At the ML-DFT (r2SCAN) level, magnesium aluminum silicon oxide glass (Al/(Mg+Al+Si) = 0.43, Si/(Mg+Al+Si) = 0.12) (remark: a learned potential made the glass) shows an estimated band gap including tail states of 3.8 eV.
According to ML-hybrid DFT (HSE06), silicon scandium magnesium oxide glass (Si$_{0.81}$Sc$_{0.12}$Mg$_{0.07}$O$_{1.87}$) (remark: a learned potential made the glass) has an estimated band gap including tail states of 5.8 eV.
According to ML-hybrid DFT (HSE06), amorphous Ge36La34Mg27Ti3 oxynitride with 23% N (remark: a learned potential made the glass) has an estimated band gap including tail states of 3.8 eV.
At the ML-DFT (r2SCAN) level, aluminum yttrium oxide glass (Al$_{0.75}$Y$_{0.25}$O$_{1.5}$) (remark: a learned potential made the glass) shows an estimated band gap including tail states of 4.2 eV.